# Predictions of a model fitted to DFT for materials that may not exist (not calculations)

## V6AsP (Pm-3)
ML-DFT (r2SCAN) results
plasma frequency: 2.88 eV

## Ca₃La₃Ni₂Si₆ (Fmmm, orthorhombic)
ML-DFT (r2SCAN) results
formation energy per atom: -0.70 eV per atom

## Ga2AlVO6 (C2/c), (110) surface, from the bulk band edges
ML-hybrid DFT (HSE06) results
ionization potential: 6.80 eV

## Ni₅SnTe₂ (I4/mmm, tetragonal)
ML-DFT (r2SCAN) results
Drude plasma frequency calculated with r2SCAN: 3.26 eV

## amorphous W₀.₄₄Si₀.₃₅Al₀.₂₁O₂.₃₃
ML-r2SCAN+rVV10 results
remark: a learned potential made the glass
formation energy E_f: -2.58 eV per atom

## Al₂BiLaO₆ (P3̄m1, trigonal)
ML-DFT (r2SCAN) results
modulus of elasticity in shear: 108 GPa

## P6/mmm CoSn(0001) on Fm-3m Rb2Te(111)
ML-r2SCAN+rVV10 with HSE06 band edges results
remark: this method failed a lab check
n-type Schottky barrier height: 0.66 eV

## film of VSn₂ on 3C-SiC (100)
ML-r2SCAN with HSE06 band edges results
remark: this method failed a lab check
n-type Schottky barrier height: 0.41 eV

## orthorhombic Ca₃GeO (121) with a pyrochlore lanthanum zirconate (110) overlayer
ML-r2SCAN+rVV10 results
remark: this method failed a lab check
work of interfacial separation: 1.03 J m⁻²

## Al₂Ba₃P₄ (C2/c, monoclinic), native aluminum interstitial
ML-hybrid DFT (HSE06) results
remark: further charges may be stable
E(0/-1) - E_VBM: 1.73 eV

## BaMgCoF6 (P21/m), (110) surface, from the bulk band edges
ML-r2SCAN+U results
ionization potential: 6.22 eV

## Cr2Rh2N (P4/mmm)
ML-DFT (r2SCAN) results
bulk modulus B_0: 214 GPa

## BaLa₂Na₂Rh₃Y₄ (Cmcm, orthorhombic)
ML-DFT (r2SCAN) results
bulk resistivity at room temperature: 73 μΩ·cm

## AsMg₂P₃Si₂ (C2, monoclinic), hafnium dopant on a phosphorus site, in the growth that favours it most
ML-r2SCAN with HSE06 band edges results
remark: further charges may be stable
defect formation energy at mid-gap: 3.75 eV

## Sc8CuIn3 (P63mc)
ML-DFT (r2SCAN) results
formation energy per atom: -0.39 eV per atom

## Bi₃Ir₄O₁₉RuZr₂ (Cmmm, orthorhombic)
ML-r2SCAN+U results
modulus of elasticity in shear: 87 GPa